Estimates, from a fitted model

Columns: ML-estimated coefficient of thermal conductivity [W/(m K)]; ML-estimated melting point [K]; ML-estimated bulk modulus [GPa]
Bi<sub>0.9</sub>As<sub>0.1</sub> | 7.0 558 35
HgSiSn | 19.3 523 48
FeLiSb | 4.32 1143 49
Al2Co | 32.0 1435 130
CaF1.98H0.02 | 8.2 1642 80
WZn<sub>2</sub>SeS<sub>7</sub> | 1.80 948 25
FeSbBr3N3O7 | 1.84 466 16
TiTe<sub>5</sub> | 5.9 895 27
Li<sub>0.64</sub>Ag<sub>0.36</sub>InSe<sub>2</sub> (space group Pna2<sub>1</sub>) | 1.17 1112 38
CrAlZrTb<sub>2</sub>S<sub>8</sub> | 0.88 1603 74
Mn<sub>6</sub>DyO<sub>6</sub> | 2.84 1778 120
Al<sub>4</sub>GeSe<sub>7</sub> | 1.26 1271 32
Pt<sub>3</sub>O<sub>2</sub> | 32.2 1488 230
NiBi<sub>2</sub>Zr<sub>2</sub> | 6.4 1498 90
LaHS | 3.14 1856 76
Bi<sub>3</sub>Ga<sub>2</sub>LaS<sub>9</sub> | 0.57 1169 43
NiHfSb | 11.0 1785 130
Cs<sub>2</sub>SnI<sub>5.1</sub>Cl<sub>0.9</sub> | 0.381 713 10
KAsS<sub>2</sub> | 1.51 690 15
Mg<sub>0.35</sub>Zn<sub>0.65</sub>Te | 3.74 1336 45
MgTbSe | 13.3 1860 59
BeGa1.982Cr0.018O4 | 11.8 1933 210
Sr<sub>0.5</sub>Ca<sub>2.5</sub>Cu<sub>2</sub>Cl<sub>2</sub>O<sub>4</sub> | 3.24 1418 73
Ag<sub>2</sub>RbI<sub>3</sub> | 0.164 631 11